## W (tungsten), dilute Sb impurity
ML-r2SCAN meta-GGA results
heat of solution from its element: 2.21 eV

## orthorhombic MgIn2Se4 (magnesium indium selenide) [Fddd], copper-on-indium substitution (Cu_In)
ML-HSE06 hybrid DFT results
remark: further charges may be stable
transition level above valence band (0/-1): 0.64 eV

## Sr3Ni on amorphous SiO2
ML-r2SCAN meta-GGA results
remark: a learned potential made the glass; this method failed a lab check
effective work function: 2.85 eV

## orthorhombic O14H26P4 [Pbcn]
ML-r²SCAN+rVV10 results
hole mass: 10.2 m_e

## orthorhombic Ti5As3 [Pnma]
ML-r2SCAN meta-GGA results
resistivity at 300 K: 192 μΩ cm

## tetragonal YRuIrSn2 [I-4m2]
ML-r2SCAN meta-GGA results
plasma frequency: 4.00 eV

## LaLuSi2Se6 [R3]
ML-r2SCAN meta-GGA results
shear modulus: 10.1 GPa

## Ce2PdAu3Zn4 [P-4m2]
ML-r2SCAN meta-GGA results
formation energy: -0.59 eV per atom

## ZnTe (zinc telluride), tellurium vacancy diffusion, ion charge: -2, path: the easiest
ML-r²SCAN+rVV10 on a learned potential's paths results
migration barrier: 1.83 eV

## triclinic CsPtF6 [P-1]
ML-r2SCAN meta-GGA results
predicted band gap: 0.31 eV

## hexagonal CsCr5Se8 [P-6c2]
ML-r2SCAN meta-GGA results
shear modulus: 27.5 GPa

## Zn4TeSe3 [P-43m], N on Te's site, in the growth that favours it most
ML-r²SCAN+rVV10 with HSE06 band edges results
remark: further charges may be stable
formation energy with Fermi level in mid gap: 1.38 eV

## Ba3Si2As4 [C2/c], S on As's site, in the growth that favours it most
ML-r²SCAN+rVV10 with HSE06 band edges results
remark: further charges may be stable
formation energy with Fermi level in mid gap: 0.58 eV

## monoclinic ScHfN3 [C2/c]
ML-r2SCAN meta-GGA results
predicted band gap: 1.52 eV

## orthorhombic LaCo10Sn3 [Fmm2], (1 0 0) slab
ML-RPBE results
adsorption energy of CO by RPBE: -1.60 eV

## amorphous germanium-silicon-tellurium-selenium (23 at.% Ge, 47 at.% Si, 14 at.% Te and 16 at.% Se)
ML-r²SCAN with HSE06's shift results
remark: a learned potential made the glass; this method failed a lab check
predicted Tauc gap: 0.93 eV

## monoclinic LiTlSnS2 [C2/m], (1 0 1) slab
ML-r²SCAN+rVV10 results
ionization potential: 4.35 eV

## YZn on AlP(110)
ML-r²SCAN with HSE06 band edges results
remark: this method failed a lab check
electron barrier: 0.43 eV

## orthorhombic RbPTeS2 [Immm], T = 300 K
ML-r²SCAN+rVV10 results
isotopically pure lattice thermal conductivity: 0.61 W/(m K)

## amorphous Hf32.6Sr4.9O47.5N15
ML-r2SCAN meta-GGA results
remark: a learned potential made the glass
static dielectric constant: 20.2

## TcMg in contact with ZrO2
ML-r2SCAN meta-GGA results
remark: a learned potential made the glass
unrelaxed work of separation: 2.21 J/m²

## La5C2Br9 [Pnma]
ML-r²SCAN+rVV10 results
hole mass: 7.4 m_e

## cubic Ag3PSe4 [I-43m], (1 0 0) slab
ML-r²SCAN+rVV10 results
surface energy: 0.37 J/m²

## Ca3WO6 [R-3], W vacancy, in the growth that favours it most
ML-r²SCAN with HSE06 band edges results
remark: further charges may be stable
formation energy with Fermi level in mid gap: 7.73 eV

## GaAs0.25Sb0.75–Hg0.125Zn0.125Cd0.3125Mg0.4375Se heterointerface on a (001) InP substrate
ML-HSE06 + spin-orbit coupling results
remark: this method failed a lab check
electron barrier from the first layer into the second: -0.33 eV

## Au(111) [Fm-3m] grown on SnWO4(100) [Pnna]
ML-r²SCAN+rVV10 results
remark: this method failed a lab check
work of separation: 0.58 J/m²

## monoclinic CuTi3O7 [P21/m], (1 0 0) slab
ML-r2SCAN meta-GGA results
ionization potential: 6.91 eV

## amorphous Si31.1Sc3.8O59.2N5.9
an ML model of a learned potential results
density: 2.40 g/cm³

## orthorhombic Ti6In2P2IrRh [Fdd2]
ML-r2SCAN meta-GGA results
shear modulus: 59 GPa

## tetragonal Cu2PO4 [I41/amd]
ML-HSE06 hybrid DFT results
predicted band gap: 0.00 eV

## rhombohedral Y2Te2S [R-3m]
ML-r2SCAN meta-GGA results
mean lattice thermal conductivity with one isotope of each element at 300 K by the Boltzmann equation in r2SCAN: 3.8 W/(m K)

## O-ended delafossite-type PtCoO2(0001) covered by Ga(010)
ML-r²SCAN+rVV10 results
remark: this method failed a lab check
work of separation: 2.81 J/m²